Surrogate-model predictions

[ML-r2SCAN+rVV10] tetragonal YB4(110) grown on orthorhombic BaPd(010): work of separation = 1.91 J/m²